Rough figures, taken from calculations and perturbed at random

approximate HSE06 predicts that the $\mathrm{Ga_{Ge}}$-$\mathrm{Ga_{Ge}}$ complex in rutile GeO$_{2}$ (No. 136) has a binding energy (positive if they attract) (between neutral defects) of 0.1 eV. approximate HSE06 predicts that the $\mathrm{Ge_{Si}}$-$\mathrm{Ga_{Si}}$ complex in 4H-SiC has a binding energy (positive if they attract) (Ga_Si(-1) + Ge_Si(0) → Ga_Si–Ge_Si(-1)) of 0.41 eV. approximate HSE06 predicts that the $\mathrm{Cd_{In}}$-$\mathrm{Cd_{In}}$ complex in zinc-blende InP (No. 216) (remark: the host may rearrange around Cd_In–Cd_In(+1)) has a binding energy (positive if they attract) (Cd_In(-1) + Cd_In(-1) + 3 h⁺ → Cd_In–Cd_In(+1)) of 0.18 eV. approximate HSE06 predicts that Si on Zr's site next to a vacancy of Zr in monoclinic ZrO2 (P21/c) (remark: the host may rearrange around Si_Zr–v_Zr(0); the host may rearrange around v_Zr(0); v_Zr can rearrange into a lower defect) has a binding energy (positive if they attract) (Si_Zr(0) + v_Zr(0) → Si_Zr–v_Zr(0)) of 0.45 eV. approximate HSE06 predicts that the $\mathrm{W_{In}}$-$\mathrm{F_{O}}$ complex in InGaZnO$_{4}$ (No. 10) (ordered alloy) has a binding energy (positive if they attract) (between neutral defects) of -0.34 eV. approximate HSE06 gives the $\mathrm{F_{i}}$-$\mathrm{V_{In}}$ complex in bixbyite In$_{2}$O$_{3}$ (No. 206) (remark: v_In–F_i(-2) can rearrange into a lower defect; the host may rearrange around v_In–F_i(-2); v_In–F_i can rearrange into a lower defect; F_i can rearrange into a lower defect) a binding energy (positive if they attract) (v_In(-1) + F_i(-1) → v_In–F_i(-2)) of 0.76 eV. approximate HSE06 predicts that the $\mathrm{N_{O}}$-$\mathrm{C_{O}}$ complex in HfZrO$_{4}$ (No. 7) (ordered alloy) (remark: a level of C_O–N_O may be missing) has a binding energy (positive if they attract) (C_O(0) + N_O(-1) → C_O–N_O(-1)) of 0.81 eV. approximate HSE06 gives Te on As's site next to a vacancy of Ga in CuAu-I ordered InGaAs2 (P-4m2) (an ordered alloy) (remark: v_Ga can rearrange into a lower defect) a binding energy (positive if they attract) (between neutral defects) of 1.22 eV.